ML-r2SCAN+U and HSE06 gives CrCa$_{2}$Ge$_{2}$F$_{11}$ (P$\bar{4}$) a largest longitudinal component of the piezoelectric stress tensor in any direction of 0.37 C/m². ML-r2SCAN+rVV10 and r2SCAN predicts that NbAg$_{3}$Te$_{4}$ (P$\bar{4}$3m) has a largest longitudinal component of the piezoelectric stress tensor in any direction of 0.12 C/m². ML-r2SCAN predicts that ordered Cd$_{0.5}$Zn$_{0.5}$O (P3m1) has a largest longitudinal component of the piezoelectric stress tensor in any direction of 1.41 C/m². ML-r2SCAN gives AgInGeS4 (I-4) a largest longitudinal component of the piezoelectric stress tensor in any direction of 0.29 C/m². ML-r2SCAN gives InAuZr (F$\bar{4}$3m) a largest longitudinal component of the piezoelectric stress tensor in any direction of 0.20 C/m². ML-r2SCAN predicts that K$_{3}$SF (R3) has a largest longitudinal component of the piezoelectric stress tensor in any direction of 0.33 C/m². ML-r2SCAN gives BaCa3Si2 (Pmc21) a largest longitudinal component of the piezoelectric stress tensor in any direction of 0.30 C/m². ML-r2SCAN+rVV10 and r2SCAN gives C$_{4}$H$_{6}$FP$_{3}$Ga (I$\bar{4}$2d) a largest longitudinal component of the piezoelectric stress tensor in any direction of 0.09 C/m². ML-r2SCAN+rVV10 and r2SCAN predicts that SnGa$_{4}$Sb$_{2}$Se (I$\bar{4}$2m) has a largest longitudinal component of the piezoelectric stress tensor in any direction of 0.38 C/m². ML-r2SCAN predicts that ordered SnTe$_{0.25}$S$_{0.75}$ (P$\bar{4}$3m) has a largest longitudinal component of the piezoelectric stress tensor in any direction of 0.59 C/m². ML-r2SCAN predicts that ordered NaSe$_{0.5}$S$_{1.5}$ (Cc) has a largest longitudinal component of the piezoelectric stress tensor in any direction of 0.27 C/m². ML-r2SCAN+rVV10 and r2SCAN predicts that Ag2CdGeS4 (Pc) has a largest longitudinal component of the piezoelectric stress tensor in any direction of 0.41 C/m². ML-r2SCAN+U and HSE06 predicts that RuTiSnO6 (P42nm) has a largest longitudinal component of the piezoelectric stress tensor in any direction of 0.45 C/m². ML-r2SCAN predicts that V$_{2}$BiLaO$_{8}$ (I$\bar{4}$m2) has a largest longitudinal component of the piezoelectric stress tensor in any direction of 0.82 C/m². ML-r2SCAN gives ordered GaSb$_{0.5}$As$_{0.5}$ (I$\bar{4}$2d) a largest longitudinal component of the piezoelectric stress tensor in any direction of 0.30 C/m². ML-r2SCAN+rVV10 and r2SCAN gives CdIn3AsSe4 (C2221) a largest longitudinal component of the piezoelectric stress tensor in any direction of 0.23 C/m². ML-r2SCAN+rVV10 and r2SCAN gives Ga$_{3}$ZnAsTe$_{4}$ (Fdd2) a largest longitudinal component of the piezoelectric stress tensor in any direction of 0.13 C/m². ML-r2SCAN and HSE06 gives Be$_{2}$HfNa$_{2}$Si$_{2}$O$_{9}$ (P1) a largest longitudinal component of the piezoelectric stress tensor in any direction of 0.53 C/m². ML-r2SCAN predicts that Cu2TeS3 (Cc) has a largest longitudinal component of the piezoelectric stress tensor in any direction of 0.92 C/m². ML-r2SCAN gives CuCd2WO6 (R3) a largest longitudinal component of the piezoelectric stress tensor in any direction of 2.04 C/m². ML-r2SCAN gives AsNb$_{2}$O$_{7}$ (P1) a largest longitudinal component of the piezoelectric stress tensor in any direction of 2.31 C/m². ML-r2SCAN predicts that MgCu$_{2}$SiSe$_{2}$S$_{2}$ (Fmm2) has a largest longitudinal component of the piezoelectric stress tensor in any direction of 0.27 C/m². ML-r2SCAN and HSE06 predicts that AuF4 (Fdd2) has a largest longitudinal component of the piezoelectric stress tensor in any direction of 0.17 C/m². ML-r2SCAN+rVV10 and r2SCAN gives Mg$_{3}$Se$_{2}$S (Cc) a largest longitudinal component of the piezoelectric stress tensor in any direction of 0.32 C/m².